Estimates, from a fitted model

For each compound: ML-estimated static relative permittivity; ML-estimated band gap [electron-volts]; ML-estimated heat of formation [eV/atom]
Sr2CuSi2O7 7.9 3.2 -2.9
Na7Sn3ClO11 9.4 3.8 -1.8
barium neodymium vanadium oxide (Ba2NdVO6) (No. 87) 26.2 3.0 -3.2
DyTiNb0.08Ta0.92O6 29.1 3.6 -3.4
Li3Mg4Nb5O18 17.8 4.2 -2.9
barium zirconium selenide (BaZrSe3) 57 1.1 -1.9
LiY2(OH)6Cl 9.5 5.9 -2.1
sodium aluminum sulfide (NaAlS2) 8.2 4.3 -1.5